Estimates, from a fitted model

For each compound: ML-estimated band gap [eV]; ML-estimated formation enthalpy [eV/atom]
ordered Cd0.5Hg1.5SeCl2 is 2.35 -0.76
BNO4 is 5.09 -0.99
AlAsSe3 is 1.76 -0.56
CuCrTa2Se6 is 0.44 -0.74
Ba4LaTl3Sb2O15 is 2.44 -2.23
LiTa3Ti4O12 is 0.53 -3.01
SiAlTe3 is 1.50 -0.37
La2In2NCl9 is 4.23 -1.94
BaHfN1.88W0.12 is 1.61 -1.50
LaSeO is 1.74 -2.87
ScAgP2O6 is 4.49 -2.59
ZnGeSb1.84As0.16 is 0.55 -0.09
K2SrGeS4 is 3.76 -1.46
ErFeGe2O7 is 2.59 -2.38
Cs6K3Zn6BiSe12 is 2.20 -1.12
Rb0.01Na0.99ZnCrHO5 is 2.41 -1.70
Ga1.14Sb0.86Te0.015 is 0.60 -0.18
InS2 (C2/m, No. 12) is 1.99 -0.59
TbCr0.96As0.04O4 is 1.27 -2.79
AlScOSe is 1.11 -2.21
Bi0.8Sb0.2S2 (C2/m) is 1.21 -0.29
Tm2HgO4 (Pnma, No. 62) is 3.46 -2.97
VBi(WO4)2 is 1.66 -2.09
Li3SbSe3 is 2.03 -0.99
CsPb0.78Sn0.22I3 is 1.49 -1.06
Sr0.85Eu0.15Te is 2.65 -1.97
Ge3SbGaTe6 is 0.58 -0.23
Ga0.97Cu1.03Se2.1 is 1.64 -0.58
Ag0.95Cu0.05Br is 2.56 -0.51
RbH2I2.85Br0.15O9 is 3.94 -0.70
LiCu2AsS4 (I-42m, No. 121) is 1.86 -0.50
KGa(ZrO3)2 is 4.87 -3.12